formula & functional & remark & result \\
\hline
ZrS$_{3}$ monolayer/PdBi$_{2}$ & ML-r2SCAN+rVV10 & - & unrelaxed work of separation W$_{sep}$ 0.36 J/m² \\
glassy Zr$_{13.1}$Hf$_{11.1}$Y$_{7.3}$Si$_{3.1}$O$_{65.5}$ & ML-r²SCAN & a learned potential made the glass & static dielectric constant ε$_{0}$ 19.4 \\